# Learned estimates of DFT results for real and hypothetical materials (not first-principles results)

[ML-r2SCAN+rVV10 with HSE06 band edges] LiF(100) (Fm-3m) on a BaSiF6(10-10) (R-3m) substrate: valence offset (film less substrate) = 0.39 eV
[ML-r2SCAN] amorphous Fe41Co33B14Ta12 (remark: a learned potential made the glass): density = 9.61 g/cm³
[ML-r2SCAN with HSE06's shift] a-Sb-Te (35 at.% Te, balance Sb) (remark: a learned potential made the glass; this method failed a lab check): estimated Tauc gap = 0.32 eV
[ML-r2SCAN with HSE06's shift] a-Se-Si-Te-As (30 at.% Si, 18 at.% Te and 12 at.% As, balance Se) (remark: a learned potential made the glass; this method failed a lab check): estimated Tauc gap = 1.72 eV
[ML-r2SCAN] Co3NbZr metallic glass (remark: a learned potential made the glass): density = 8.32 g/cm³
[ML-r2SCAN+rVV10] tetragonal CdGe5 (P-4m2): estimated band gap = 0.00 eV
[ML-r2SCAN] amorphous As47Sr29Sc24 oxynitride with 37% N (remark: a learned potential made the glass): formation energy = -2.07 eV/atom
[ML-r2SCAN+rVV10] WTe2(001) (Pmn2_1)/CdS(10-10) (P6_3mc) (remark: this method failed a lab check): work of separation = 0.29 J/m²